These calculated values have been blurred a little, so none is exact

approximate HSE predicts that the Ge_In–F_i complex in bixbyite indium oxide (remark: Ge_In–F_i can rearrange into a lower defect; F_i can rearrange into a lower defect) has a binding energy (positive if they attract) (Ge_In(+1) + F_i(-1) → Ge_In–F_i(0)) of 0.9 eV. approximate HSE gives Sc on Hf's site next to Ta on Hf's site in HfO2 (Pca21) (remark: some electrons of Sc_Hf–Ta_Hf(-8) may be the host's own; Sc_Hf–Ta_Hf(-8) may not be converged; some electrons of Ta_Hf(-5) may be the host's own; Ta_Hf(-5) may not be converged) a binding energy (positive if they attract) (Sc_Hf(-1) + Ta_Hf(-5) + 2 e⁻ → Sc_Hf–Ta_Hf(-8)) of -0.24 eV. approximate HSE gives the C_O–C_O complex in HZO (HfZrO4) (Pc) (ordered arrangement of the alloy atoms) (remark: a level of C_O–C_O may be missing) a transition level above valence band (0/-2) of 4.06 eV. approximate HSE predicts that the Al_Si–F_i complex in 4H-silicon carbide has a binding energy (positive if they attract) (Fermi level at the valence band's top) of 1.11 eV. approximate HSE predicts that Fe on Ga's site next to interstitial F in wurtzite GaN (P63mc) (remark: Fe_Ga–F_i can rearrange into a lower defect; F_i can rearrange into a lower defect) has a binding energy (positive if they attract) (between neutral defects) of 0.62 eV. approximate HSE predicts that Vac_Sc in cubic scandium oxide (remark: the host may rearrange around v_Sc(+2); the host may rearrange around v_Sc(+1); a lower state of v_Sc(+2) may be missing) has a transition level above valence band (+2/+1) of 0.79 eV. approximate r²SCAN gives interstitial In diffusion in diamond-cubic carbon (q=+1) (remark: In r2SCAN a form with the displaced host atom further from the guest, or the host further rearranged, lies up to 0.6 eV below the lowest compact form; At the highest saddle the closed shell isn't the lowest electronic state; If the spin changes on the way, to 2 unpaired electrons, the barrier in r2SCAN could be as low as 4.68 eV; If the spin changes on the way, to 2 unpaired electrons, the barrier in HSE06 could be as low as 4.81 eV) a migration barrier (in all three dimensions) of 4.66 eV. approximate HSE predicts that the Si_Ga–Vac_Ga complex in β-gallium oxide (remark: the host may rearrange around Si_Ga–v_Ga(+1); Si_Ga–v_Ga can rearrange into a lower defect) has a transition level below conduction band (+1/-2) of 2.61 eV. approximate r²SCAN predicts that Ag migration by the interstitial mechanism in Ge (Fd-3m) (diamond-cubic, charge +1) has a migration barrier (in all three dimensions) of 0.27 eV. approximate HSE predicts that the H_i–H_i complex in alpha-quartz silica (P3_221) (remark: the host may rearrange around H_i–H_i(-2)) has a binding energy (positive if they attract) (Fermi level at the conduction band's bottom) of -0.28 eV. approximate HSE predicts that the In_Si–Fe_i complex in silicon (Si) has a transition level below conduction band (+1/0) of 0.98 eV. approximate HSE gives the Ca_Zr–N_O complex in monoclinic zirconia (P2_1/c) a transition level above valence band (+2/+1) of 1.2 eV. approximate HSE predicts that N on O's site next to Zn on Al's site in alpha-Al2O3 (R-3c) has a binding energy (positive if they attract) (N_O(+2) + Zn_Al(0) → N_O–Zn_Al(+2)) of 2.14 eV.